compound; symmetry; system; theory; remark; result
Au solute in Ta at 800 K; -; -; ML-DFT-r2SCAN; -; grain-boundary segregation free energy ΔG_seg -0.52 eV
amorphous Al94Zr6 oxide; -; -; ML-r²SCAN+rVV10; a learned potential made the glass; material density 3.36 g/cm3
crystalline Nb3TaN4 on amorphous Al2O3; -; -; ML-DFT-r2SCAN; a learned potential made the glass; unrelaxed work of adhesion 0.96 J/m2
amorphous Si37.6Al5.6O3.4N53.4; -; -; ML-DFT-r2SCAN; a learned potential made the glass; static k value 8.7
hexagonal La3NiAlS7; P6_3; diffusion of interstitial La, ion charge: 1, path: the easiest; ML-HSE06 on a learned potential's paths; -; diffusion barrier 1.37 eV
monoclinic Ca3In2N4; C2/c; T = 300 K; ML-DFT-r2SCAN; -; lattice thermal conductivity without isotope scattering 3.03 W/(m·K)
orthorhombic Mg3CdO4; Pmm2; -; ML-r²SCAN+rVV10; -; average electron effective mass 0.35 m0
tetragonal iron palladium; P4/mmm; Fe_Pd–Pd_Fe double antisite, charge: 0; ML-DFT-r2SCAN; -; defect formation energy E_form of a closely spaced antisite pair 0.46 eV